Output of a DFT surrogate (not simulated directly):

At the ML-r²SCAN+rVV10 level, CrB(010) deposited on Zr(101̄0) (remark: this method failed a lab check) shows a work of separation of 4.96 J/m².
According to ML-r2SCAN meta-GGA, a (022̄1) slab of AlAgSe₂ (space group R3̄m, #166) (from the bulk band edges) has an ionization energy of 5.97 eV.
At the ML-r²SCAN+rVV10 level, a (0 1 1) slab of NpKH₂Br₈ (space group P1̄, #2) shows an ionization energy of 7.03 eV.
According to ML-r2SCAN meta-GGA, AgCuSi₆ (space group C2/m, #12) has a plasma frequency of 2.48 eV.
According to ML-r2SCAN meta-GGA, Pd₂CdNa₂O₆ (space group C2/m, #12) has an estimated band gap of 1.50 eV.
According to ML-RPBE, a (101̄7) slab of Zn₁₇Pu₂ (space group R3̄m, #166) has an adsorption energy of OOH by RPBE of 2.48 eV.
At the ML-r2SCAN meta-GGA level, Pd₃Bi₆Ni₃Mg (space group Cm, #8) shows a plasma frequency of 4.06 eV.
At the ML-r²SCAN+rVV10 level, a-Ga₂O₃-ZnO-MgO-SnO₂ (28.2 mol% Ga₂O₃, 20.5 mol% MgO and 17.9 mol% SnO₂, balance ZnO) (remark: a learned potential made the glass) shows a density of 5.28 g/cm³.
At the ML-r²SCAN+rVV10 level, a (1 0 3) slab of Bi₇InTi₈Na₇C (space group Pnma, #62) shows a work function of 3.31 eV.
According to ML-r2SCAN meta-GGA, Au₂Sn₂ScRaS₇ (space group P1, #1) has a shear modulus of 14.2 GPa.
At the ML-DD-RSH-CAM level, N on O's site in Ba2ZrTiO6 (space group Fm-3m) (remark: further charges may be stable) shows a transition level above valence band (0/-1) of 2.36 eV.
At the ML-r2SCAN meta-GGA level, ordered Hf₀.₇₅Ti₅.₂₅ZnIr (space group P2₁/c, #14) shows a plasma frequency of 1.58 eV.
At the ML-r²SCAN+rVV10 level, a (1 0 2) slab of SnGa₂BeN₄ (space group I4̄2m, #121) shows an ionization energy of 5.53 eV.
According to ML-r²SCAN with HSE06 band edges, the In_Sc defect in ScY₃O₆ (space group R3̄, #148) (remark: further charges may be stable) has a transition level above valence band (0/-1) of 5.50 eV.
At the ML-HSE06 with spin–orbit coupling level, ZnO/In0.375Ga0.625N on ZnO(0001) (remark: this method failed a lab check) shows a hole barrier from the first layer into the second of -0.28 eV.
At the ML-r²SCAN on a learned potential's paths level, O migration by the vacancy mechanism in SnO2 (space group Pbcn) (path: the easiest) shows a migration barrier of 1.18 eV.